Machine-learning estimates, not calculations

P42/mnm MoO2(100) on Pnma IrGe(001) by ML-predicted r2SCAN+rVV10 -> work of separation per unit area 1.14 J m⁻²
I4/mmm HfH2(101) on P21212 Pd7Se4(010) by ML-predicted r2SCAN+rVV10 -> work of separation per unit area 2.48 J m⁻²